Q: What does ML-r2SCAN+rVV10 give for NiSi2(110)/ML h-BN?
A: The unrelaxed W_sep is 0.32 J m⁻².

Q: What does ML-r2SCAN+rVV10 give for PdBi2/ML SnSe2?
A: The unrelaxed W_sep is 0.54 J m⁻².

Q: What does ML-r2SCAN+rVV10 with HSE06 band edges give for Ta(110) on Y2O3(110) (bixbyite structure)?
A: The ΦBn is 1.52 eV.

Q: What does ML-r2SCAN+rVV10 give for the (111) surface plane of Sc2O3 (Ia-3, No. 206)?
A: The IP is 6.38 eV.

Q: What does ML-DFT-HSE06 give for non-crystalline Si0.09Sb0.22Te0.15Se0.54 (remark: a learned potential made the glass)?
A: The predicted band gap Eg excluding band-tail states is 1.82 eV.

Q: What does ML-r2SCAN with hybrid band edges give for amorphous Nd0.8B0.2O1.5 in contact with InAs (remark: a learned potential made the glass; this method failed a lab check; 4f levels left out)?
A: The CBO (Nd0.8B0.2O1.5 relative to InAs) is 3.40 eV.

Task: estimate the ML-DFT-r2SCAN result for oxygen in tungsten at 850 K.
Answer: Gibbs energy of GB segregation -3.12 eV

Q: What does ML-r2SCAN+rVV10 give for monolayer arsenene on NbN(100)?
A: The unrelaxed W_sep is 1.36 J m⁻².